These calculated values have been blurred a little, so none is exact

| formula | space group | case | method | remark | result |
|---|---|---|---|---|---|
| wurtzite ZnO | P63mc | vacancy of O next to interstitial H | approximate HSE06 | the atom fills the vacancy | binding energy (positive if they attract) (Fermi level at the conduction band's bottom) 0.78 eV |
| sapphire (Al2O3) | - | complex formed by Al-site Zn and Al-site Zn | approximate HSE06 | - | transition level above valence band (+2/+1) 0.37 eV |